Calculated results with some random noise added

baddeleyite-type HfO2, magnesium-scandium pair (Mg_Hf–Sc_Hf) / approximate HSE06 / (-1/-3) charge transition level above the VBM 1.58 eV
Si, aluminum-oxygen pair (Al_Si–O_i) / approximate HSE06 / complex binding energy (neutral defects, positive = bound) 0.49 eV
GaN, beryllium-germanium pair (Be_Ga–Ge_Ga) / approximate HSE06 / complex binding energy ((Be_Ga-Ge_Ga)⁰ formed from Be_Ga⁻¹ + Ge_Ga⁺¹, positive = bound) 0.54 eV
corundum (Al2O3), oxygen-oxygen pair (O_i–O_i) / approximate HSE06 / (+2/+1) charge transition level above the VBM 1.09 eV
AlN, hafnium-titanium pair (Hf_Al–Ti_Al) / approximate HSE06 / complex binding energy (Fermi energy at mid-gap, positive = bound) 0.04 eV
bulk 2H-WS2, interstitial germanium (Ge_i) diffusion, charge state 0 / approximate r2SCAN (remark: r2SCAN's barrier changed by -0.12 eV from the smaller supercell to the larger, so it may not be converged in the cell's size) / migration barrier in the (0 0 1) plane 0.63 eV
rutile SnO2 [P42/mnm], fluorine-gallium pair (F_O–Ga_Sn) / approximate HSE06 / complex binding energy (Fermi energy at mid-gap, positive = bound) 0.92 eV
4H-SiC [P63mc], germanium-titanium pair (Ge_Si–Ti_Si) / approximate HSE06 / complex binding energy ((Ge_Si-Ti_Si)⁰ formed from Ge_Si⁰ + Ti_Si⁰, positive = bound) 0.4 eV
2H-WSe2, molybdenum-hydrogen pair (Mo_W–H_i) / approximate HSE06 / complex binding energy ((Mo_W-H_i)⁺¹ formed from Mo_W⁰ + H_i⁺¹, positive = bound) 0.23 eV
MgO, gallium-lithium pair (Ga_Mg–Li_Mg) / approximate HSE06 / complex binding energy ((Ga_Mg-Li_Mg)⁰ formed from Ga_Mg⁺¹ + Li_Mg⁻¹, positive = bound) 0.42 eV
GaAs, zinc-vacancy pair (Zn_Ga–V_Ga) / approximate HSE06 (remark: Zn_Ga–v_Ga can rearrange into a lower defect) / (-2/-3) charge transition level above the VBM 0.76 eV
zircon (ZrSiO4), aluminum-nitrogen pair (Al_Si–N_O) / approximate HSE06 / complex binding energy (Fermi level at the host's own trapped electron's level, positive = bound) -0.6 eV
ZrO2 [P21/c], As migration by the interstitial mechanism, monoclinic, charge -1 / approximate r2SCAN / migration barrier in the (1 0 0) plane 1.98 eV
β-Ga2O3, titanium-hydrogen pair (Ti_Ga–H_i) / approximate HSE06 / complex binding energy (neutral defects, positive = bound) 0.09 eV
hexagonal La2O3 [P-3m1], strontium-yttrium pair (Sr_La–Y_La) / approximate HSE06 (remark: the host may rearrange around Sr_La–Y_La(+1); the host may rearrange around Sr_La(+1)) / complex binding energy (Fermi level at the host's own trapped hole's level, positive = bound) 0.27 eV
zinc-blende GaP [F-43m], Cd on Ga's site next to Cd on Ga's site / approximate HSE06 / (-1/-2) charge transition level above the VBM 0.32 eV